Estimates for ideal, clean interfaces

According to ML-predicted r2SCAN+rVV10, a V₂AlC(0001) (P6₃/mmc)/TaNi₃(100) (Pmmn) junction has a work of separation of 5.19 J/m².